# Neural-network predictions for known or invented materials (not calculations)

Q: What does ML-r2SCAN give for orthorhombic Ti$_{2}$Be$_{3}$Si in Pmna?
A: The ρ·λ is 17.1 ×10⁻¹⁶ Ω m².

Task: estimate the ML-r2SCAN result for YZrMgZn in P4mm.
Answer: ρ·λ 25.8 ×10⁻¹⁶ Ω m²

Q: What does ML-r2SCAN give for triclinic Hf$_{4}$AgAu$_{2}$ in P1?
A: The ρ·λ is 25.1 ×10⁻¹⁶ Ω m².

Q: What does ML-r2SCAN give for Sc3CuSb3Pd3Pt2 in P4/mmm?
A: The ρ·λ is 20.9 ×10⁻¹⁶ Ω m².

Task: estimate the ML-r2SCAN result for orthorhombic La$_{3}$Ir$_{2}$Ta in Pnma.
Answer: ρ·λ 25.9 ×10⁻¹⁶ Ω m²

Task: estimate the ML-r2SCAN result for La2GaCu in P21/m.
Answer: ρ·λ 29.9 ×10⁻¹⁶ Ω m²

Q: What does ML-r2SCAN give for YCoGa11 in C2/m?
A: The ρ·λ is 15.1 ×10⁻¹⁶ Ω m².

Task: estimate the ML-r2SCAN result for orthorhombic La$_{6}$Cu$_{2}$Co in Immm.
Answer: ρ·λ 27.4 ×10⁻¹⁶ Ω m²

Q: What does ML-r2SCAN give for Co6IrSb in P-6m2?
A: The ρ·λ is 11.2 ×10⁻¹⁶ Ω m².

Task: estimate the ML-r2SCAN result for trigonal CaCrNi$_{8}$As$_{7}$ in P$\bar{3}$m1.
Answer: ρ·λ 19.6 ×10⁻¹⁶ Ω m²

Task: estimate the ML-r2SCAN result for rhombohedral ScCu$_{2}$Au in R$\bar{3}$m.
Answer: ρ·λ 11.9 ×10⁻¹⁶ Ω m²

Task: estimate the ML-r²SCAN+rVV10 result for Dy4Bi2PN2 in C2/m.
Answer: ρ·λ 39.6 ×10⁻¹⁶ Ω m²

Q: What does ML-r2SCAN give for orthorhombic Ti$_{5}$Co$_{6}$Al in Immm?
A: The ρ·λ is 20.3 ×10⁻¹⁶ Ω m².

Task: estimate the ML-r2SCAN result for orthorhombic LaPd$_{5}$As$_{2}$ in Immm.
Answer: ρ·λ 18.3 ×10⁻¹⁶ Ω m²

Task: estimate the ML-r2SCAN result for Ti4AsTe5 in C2/m.
Answer: ρ·λ 34.2 ×10⁻¹⁶ Ω m²

Task: estimate the ML-r²SCAN+rVV10 result for tetragonal Ba$_{2}$SrLi$_{4}$Ta$_{3}$Bi$_{9}$ in P4mm.
Answer: ρ·λ 37.5 ×10⁻¹⁶ Ω m²

Task: estimate the ML-r2SCAN result for rhombohedral Rh$_{2}$CuAg in R$\bar{3}$m.
Answer: ρ·λ 7.6 ×10⁻¹⁶ Ω m²

Task: estimate the ML-r2SCAN result for orthorhombic RbGd$_{3}$Pt$_{2}$ in Pmc2$_{1}$.
Answer: ρ·λ 36.5 ×10⁻¹⁶ Ω m²

Q: What does ML-r2SCAN give for monoclinic Ba$_{5}$Pd$_{2}$Au$_{5}$ in C2/m?
A: The ρ·λ is 31.3 ×10⁻¹⁶ Ω m².

Task: estimate the ML-r2SCAN result for SRh4AsIn2 in P4/mmm.
Answer: ρ·λ 17.9 ×10⁻¹⁶ Ω m²

Task: estimate the ML-r2SCAN result for trigonal Y$_{2}$Pt$_{4}$MgAl in P$\bar{3}$m1.
Answer: ρ·λ 15.6 ×10⁻¹⁶ Ω m²

Q: What does ML-r2SCAN give for orthorhombic MgPdAuGa in Pmmm?
A: The ρ·λ is 9.2 ×10⁻¹⁶ Ω m².

Task: estimate the ML-r2SCAN result for tetragonal Hf$_{3}$NiCo in P4/mmm.
Answer: ρ·λ 13.4 ×10⁻¹⁶ Ω m²

Q: What does ML-r2SCAN give for tetragonal MgPd$_{2}$In in P4/mmm?
A: The ρ·λ is 9.1 ×10⁻¹⁶ Ω m².